Approximate values: calculated results with some random noise added.

Result for largely disordered AgPb on amorphous ZrO2 (remark: a learned potential made the glass; doubtful), approximate r2SCAN with HSE06 band edges level, hole Schottky barrier: 3.65 eV.
The approximate r2SCAN+rVV10 with HSE06 band edges prediction for the CBM of the top layer relative to the bottom layer of a BiI3/InSe heterobilayer is about -0.91 eV.
Property: binding energy (neutral pair from neutral constituents, > 0 is attractive); system: the vacancy–Al complex (V_{O}–Al_{Hf}) in HZO (Pc, ordered alloy); approximate HSE06 value: about 3.3 eV.
For the segregation energy with respect to a bulk site of B replacing Ge on the amorphous side of the Ti0.50(Si,Ge)0.50/Si0.5Ge0.5 contact (site 24 of wide sample 6, 7-fold Ti coordination), approximate HSE06 + spin-orbit coupling yields about 0.41 eV.
The value we adopt for the approximate r2SCAN+rVV10 with HSE06 band edges VBM of the film relative to the substrate of orthorhombic LaFeO3 (100) grown on cubic InAs (110) is -1.8 eV.
Density functional theory with approximate HSE06 puts the interfacial segregation energy relative to bulk InP for C incorporated on As or P sites at the In0.5Al0.5As/InP(001) heterojunction interface (areal density 1.43 × 10¹⁴ cm⁻²) at about -0.26 eV.
Here the CBM of the film relative to the substrate for P63/mmc MoTe2(0001) on Fm-3m PbSe(100) is given by approximate r2SCAN+rVV10 with HSE06 band edges as about 0.22 eV.
Approximate r2SCAN puts the diffusion activation energy for Zn migration by the vacancy mechanism in W (Im-3m, bcc, on W's site, paired with a vacancy of W) at about 5.04 eV.
Entry for Hf on Si's site next to interstitial O in α-quartz SiO2 (P3221): approximate PBE0 binding energy ((Hf_{Si}-O_{i})^{2-} formed from Hf_{Si}^{0} + O_{i}^{2-}, > 0 is attractive) = 1.20 eV.
Approximate HSE06 | diffusion of interstitial Ge in zircon-type hafnium silicate (+4 charge state) (remark: r2SCAN's barrier changed by +0.46 eV from the smaller supercell to the larger, so it may not be converged in the cell's size) | ΔE_m ([0 0 1] direction) | 1.09 eV
